Machine-learning estimates, not calculations

tetragonal TiAl(110)/tetragonal MgSiAs₂(110) stack by ML-estimated r²SCAN+rVV10 (remark: this method failed a lab check: work of separation) -> work of separation per unit area 1.8 J/m²
P4/mmm BaNb4O6(001) on R3m GeTe(11-20) by ML-estimated r²SCAN+rVV10 (remark: this method failed a lab check: work of separation) -> work of separation per unit area 0.87 J/m²
cubic HfN(100)/hexagonal ZnO(101̄0) stack by ML-estimated r²SCAN+rVV10 (remark: this method failed a lab check: work of separation) -> work of separation per unit area 2.32 J/m²
N-terminated δ-MoN-structured MoN(112̄0)/Al(111) interface by ML-estimated r²SCAN+rVV10 (remark: this method has passed no lab check, and failed one on pairs that react) -> interface separation energy 2.02 J/m²
rutile RuO₂(100)/tetragonal BaSrTi₂O₆(100) [perovskite (110)] stack by ML-estimated r²SCAN+rVV10 (remark: this method failed a lab check: work of separation) -> work of separation per unit area 2.1 J/m²
Fd-3m YNi2(100) on Pnma SrNbO3(010) by ML-estimated r²SCAN+rVV10 -> work of separation per unit area 2.31 J/m²
Pnma BaCO3(100) on Pnma MgB4(001) by ML-estimated r²SCAN+rVV10 -> work of separation per unit area 0.97 J/m²
tetragonal FePt(001)/tetragonal BaWO₄(001) stack by ML-estimated r²SCAN+rVV10 (remark: this method failed a lab check: work of separation) -> work of separation per unit area 1.17 J/m²
orthorhombic Pd₂B(101)/orthorhombic CaNb₂O₄(010) stack by ML-estimated r²SCAN+rVV10 (remark: this method failed a lab check: work of separation) -> work of separation per unit area 1.62 J/m²
tetragonal Mo₂B(211)/rock-salt KH(100) stack by ML-estimated r²SCAN+rVV10 (remark: this method failed a lab check: work of separation) -> work of separation per unit area 1.19 J/m²
C15 PrMg₂(111)/NaTl-type LiGa(110) stack by ML-estimated r²SCAN+rVV10 -> work of separation per unit area 1.67 J/m²
trigonal Sm₂O₂S(0001)/rhombohedral RbLaSe₂(0001) stack by ML-estimated r²SCAN+rVV10 -> work of separation per unit area 0.1 J/m²
hexagonal YGa₂(101̄1)/monoclinic As₂S₃(010) stack by ML-estimated r²SCAN+rVV10 (remark: this method failed a lab check: work of separation) -> work of separation per unit area 1.06 J/m²
rock salt-structured VC(110)/Al(111) interface by ML-estimated r²SCAN+rVV10 (remark: this method has passed no lab check, and failed one on pairs that react) -> interface separation energy 3.64 J/m²
hexagonal Ti(0001)/trigonal CaSb₂O₆(112̄0) stack by ML-estimated r²SCAN+rVV10 (remark: this method failed a lab check: work of separation) -> work of separation per unit area 5.77 J/m²
Cmce CoGe2(110) on P21/c Co2Al9(101) by ML-estimated r²SCAN+rVV10 -> work of separation per unit area 3.34 J/m²
Pbam Ru5Si3(010) on Pm-3m PrHg(110) by ML-estimated r²SCAN+rVV10 -> work of separation per unit area 3.56 J/m²
monoclinic TaSe₃(101̄)/pyrochlore Bi₂Ru₂O₇(111) stack by ML-estimated r²SCAN+rVV10 -> work of separation per unit area 0.59 J/m²
Fm-3m Co2MnSi(110) on P4/mmm MnPt(110) by ML-estimated r²SCAN+rVV10 -> work of separation per unit area 3.82 J/m²
body-centered tetragonal In(001)/cubic LaNi₂(100) stack by ML-estimated r²SCAN+rVV10 -> work of separation per unit area 2.34 J/m²
orthorhombic NiGe(001)/SiO₂(110) [I4̄2d] stack by ML-estimated r²SCAN+rVV10 (remark: this method failed a lab check: work of separation) -> work of separation per unit area 1.26 J/m²
P-62m Pt2Ge(11-21) on Pm-3m HfIr3(111) by ML-estimated r²SCAN+rVV10 -> work of separation per unit area 3.85 J/m²
zircon-type ZrSiO₄(110)/PbFCl-type BaHBr(001) stack by ML-estimated r²SCAN+rVV10 -> work of separation per unit area 0.44 J/m²
Cmcm YGe3(001) on R-3 CrGeTe3(0001) by ML-estimated r²SCAN+rVV10 (remark: this method failed a lab check: work of separation) -> work of separation per unit area 0.55 J/m²